formula & space group & method & result \\
\hline
TiNb5Ga8Co6Mo4 & Pbam & ML-r2SCAN & universal anisotropy 0.169 \\
NbPt2Al4Ge & P4/nmm & ML-r2SCAN & C44 73.5 GPa \\